Estimates from a network trained on simulations for materials that may not exist

Q: What does ML-HSE give for N at the O position (N(O)) in monoclinic Al3O6Sc in C2/c (remark: further charges may be stable)?
A: The (+/0) thermodynamic transition level above the valence band edge is 1.40 eV.

Task: estimate the ML-r²SCAN+U result for triclinic O15Ti4V6 in P-1.
Answer: elastic shear modulus 83 GPa

Task: estimate the ML-r²SCAN result for the (102) surface of SrPr3Mg4Zr4 in I4mm.
Answer: surface energy per unit area 1.04 J/m^2

Task: estimate the ML-r²SCAN+D3 result for a-As40Te34S16Si10 (remark: a learned potential made the glass).
Answer: energy of formation -0.02 eV/atom